Estimates from a network trained on simulations for known or invented materials (not simulated directly):

Crystal  Space group  Method  Remark  Estimated band gap [eV]
BaZnP2O7 (barium zinc pyrophosphate)  P21/c  ML-evGW0  -  8.4
MgSb2F12 (magnesium hexafluoroantimonate)  C2  ML-hybrid DFT (HSE06)  -  7.0
Rb2HgO2  I4/mmm  ML-hybrid DFT (HSE06)  -  3.5
Cs2Mg2BeTeAs8  P-1  ML-hybrid DFT (HSE06)  -  1.6
VZrC  P4/nmm  ML-hybrid DFT (HSE06)  -  0.0
MgPNS2  P41  ML-hybrid DFT (HSE06)  -  4.1
CdAl2O4 (cadmium aluminate)  Fd-3m  ML-DD-r2SCANH with spin-orbit coupling  -  6.0
Ti4NiN2  Cmcm  ML-hybrid DFT (HSE06)  -  0.0
NaMgPS4  I-4  ML-hybrid DFT (HSE06)  -  4.1
EuTl2Ni2GeO8  C2/m  ML-hybrid DFT (HSE06)  -  0.0
Mg3Cr4O9  P-1  ML-hybrid DFT (HSE06)  -  4.4
Cu2CdSnS4 (CCdTS)  Amm2  ML-QSGW  -  1.3
RbMgTiCdAs6  Cmmm  ML-hybrid DFT (HSE06)  -  0.0
La(NO3)3  Cc  ML-hybrid DFT (HSE06)  -  5.4
Si30H30Dy2N2O16  P-1  ML-hybrid DFT (HSE06)  4f levels left out  2.9
Tl2ZrSi3O9  P63/m  ML-DD-r2SCANH with spin-orbit coupling  -  5.9
RaCaLaSbO6  P-1  ML-hybrid DFT (HSE06)  -  5.4
Sr2CuPd2F14  P-1  ML-hybrid DFT (HSE06)  -  3.5
Ca4Al2Sb2Se3  R3  ML-hybrid DFT (HSE06)  -  1.5
(N2H6)(AsF3)F2  Pnn2  ML-hybrid DFT (HSE06)  -  7.1
Er3Sc4Sb3S4  Cmmm  ML-hybrid DFT (HSE06)  4f levels left out  0.0
Ca2Ti2O5Cl2  I4/mmm  ML-hybrid DFT (HSE06)  -  3.7
ordered MnSn0.5Si0.5O3  Pm  ML-hybrid DFT (HSE06)  -  2.5
FrCsRa4Nb6O20  P21/c  ML-hybrid DFT (HSE06)  -  3.5